Predictions of a model fitted to DFT for materials that may not exist

We ran ML-DFT-r2SCAN on crystalline Ti3ScN4 on amorphous Al2O3 with 4.5 O/nm² between them (remark: a learned potential made the glass; this method failed a lab check) and found that its effective work function is 5.15 eV.
When a-HfO₂ covered by crystalline PdRe is calculated with ML-DFT-r2SCAN (remark: a learned potential made the glass; this method failed a lab check), the effective work function is 4.57 eV.
We ran ML-DFT-r2SCAN on a-Al₂O₃ covered by crystalline NbZnN₂, interfacial oxygen 2 nm⁻² (remark: a learned potential made the glass; this method failed a lab check) and found that its effective work function is 4.13 eV.
We ran ML-DFT-r2SCAN on a-ZrO₂ covered by PdZn (remark: a learned potential made the glass; this method failed a lab check) and found that its effective work function is 4.12 eV.
We ran ML-DFT-r2SCAN on a-HfSiO₄ covered by crystalline Ti₃VN₄, interfacial oxygen 2 nm⁻² (remark: a learned potential made the glass; this method failed a lab check) and found that its effective work function is 4.82 eV.
We ran ML-DFT-r2SCAN on a-HfO₂ covered by Pb₃Tc, interfacial oxygen 7 nm⁻² (remark: a learned potential made the glass; this method failed a lab check) and found that its effective work function is 4.70 eV.
When a-SiO₂ covered by MgBe is calculated with ML-DFT-r2SCAN (remark: a learned potential made the glass; this method failed a lab check), the effective work function is 3.34 eV.
When a-HfO₂ covered by Zr₃Pt, interfacial oxygen 7 nm⁻² is calculated with ML-DFT-r2SCAN (remark: a learned potential made the glass; this method failed a lab check), the effective work function is 3.54 eV.
We ran ML-DFT-r2SCAN on a-ZrO₂ covered by Mg₃Al (remark: a learned potential made the glass; this method failed a lab check) and found that its effective work function is 3.51 eV.
When a-HfO₂ covered by Mo₃Lu, interfacial oxygen 7 nm⁻² is calculated with ML-DFT-r2SCAN (remark: a learned potential made the glass; this method failed a lab check), the effective work function is 3.68 eV.
When a-Al₂O₃ covered by Ga₃Mg is calculated with ML-DFT-r2SCAN (remark: a learned potential made the glass; this method failed a lab check), the effective work function is 3.57 eV.
We ran ML-DFT-r2SCAN on a-Al₂O₃ covered by crystalline ZrTaC₂ (remark: a learned potential made the glass; this method failed a lab check) and found that its effective work function is 3.78 eV.
When a-Al₂O₃ covered by Tc₃Pb is calculated with ML-DFT-r2SCAN (remark: a learned potential made the glass; this method failed a lab check), the effective work function is 4.33 eV.
When Os3Ti on amorphous Al2O3 is calculated with ML-DFT-r2SCAN (remark: a learned potential made the glass; this method failed a lab check), the effective work function is 4.32 eV.
When a-ZrO₂ covered by Sb₃Pb is calculated with ML-DFT-r2SCAN (remark: a learned potential made the glass; this method failed a lab check), the effective work function is 4.42 eV.
We ran ML-DFT-r2SCAN on a-ZrO₂ covered by Au₃Ni (remark: a learned potential made the glass; this method failed a lab check) and found that its effective work function is 4.68 eV.
We ran ML-DFT-r2SCAN on Pt3Cu on amorphous SiO2 (remark: a learned potential made the glass; this method failed a lab check) and found that its effective work function is 4.94 eV.
We ran ML-DFT-r2SCAN on a-Al₂O₃ covered by Co₃Au, interfacial oxygen 2 nm⁻² (remark: a learned potential made the glass; this method failed a lab check) and found that its effective work function is 5.01 eV.
We ran ML-DFT-r2SCAN on a-HfSiO₄ covered by largely disordered HfRu, interfacial oxygen 7 nm⁻² (remark: a learned potential made the glass; this method failed a lab check) and found that its effective work function is 4.34 eV.
When crystalline Zr3HfN4 on amorphous Al2O3 is calculated with ML-DFT-r2SCAN (remark: a learned potential made the glass; this method failed a lab check), the effective work function is 4.02 eV.
We ran ML-DFT-r2SCAN on AgMo on amorphous ZrO2 (remark: a learned potential made the glass; this method failed a lab check) and found that its effective work function is 3.94 eV.
We ran ML-DFT-r2SCAN on a-ZrO₂ covered by HfW (remark: a learned potential made the glass; this method failed a lab check) and found that its effective work function is 3.72 eV.
When a-ZrO₂ covered by crystalline Ta₃Zr, interfacial oxygen 7 nm⁻² is calculated with ML-DFT-r2SCAN (remark: a learned potential made the glass; this method failed a lab check), the effective work function is 3.70 eV.
When a-SiO₂ covered by Mo₃Ca is calculated with ML-DFT-r2SCAN (remark: a learned potential made the glass; this method failed a lab check), the effective work function is 3.08 eV.
We ran ML-DFT-r2SCAN on a-Al₂O₃ covered by Ni₃Pt (remark: a learned potential made the glass; this method failed a lab check) and found that its effective work function is 4.69 eV.
When a-ZrO₂ covered by Y₃Au is calculated with ML-DFT-r2SCAN (remark: a learned potential made the glass; this method failed a lab check), the effective work function is 3.57 eV.
When a-HfO₂ covered by Pt₃Au, interfacial oxygen 4.5 nm⁻² is calculated with ML-DFT-r2SCAN (remark: a learned potential made the glass; this method failed a lab check), the effective work function is 6.10 eV.
When a-ZrO₂ covered by Tc₃Si is calculated with ML-DFT-r2SCAN (remark: a learned potential made the glass; this method failed a lab check), the effective work function is 4.25 eV.
When a-ZrO₂ covered by crystalline Al₃TiN₄, interfacial oxygen 4.5 nm⁻² is calculated with ML-DFT-r2SCAN (remark: a learned potential made the glass; this method failed a lab check), the effective work function is 4.28 eV.
When a-Al₂O₃ covered by MnTi is calculated with ML-DFT-r2SCAN (remark: a learned potential made the glass; this method failed a lab check), the effective work function is 3.68 eV.
We ran ML-DFT-r2SCAN on crystalline Nb3Ru on amorphous ZrO2 (remark: a learned potential made the glass; this method failed a lab check) and found that its effective work function is 3.80 eV.
When a-SiO₂ covered by crystalline Hf₃NbN₄ is calculated with ML-DFT-r2SCAN (remark: a learned potential made the glass; this method failed a lab check), the effective work function is 4.76 eV.